Machine-learning estimates, not calculations

At the ML-HSE06 level, V_Si-mediated Cr_Si diffusion in 4H-silicon carbide (q=+1) shows a migration barrier of 5.68 eV.